AlMg₆Sc₂ (C2/m, No. 12); ML-r²SCAN; volume: 21.9 Å³ per atom
B₈Nb₇NpO₃₂ (I4̄2m, No. 121); ML-r²SCANh; volume: 9.09 Å³ per atom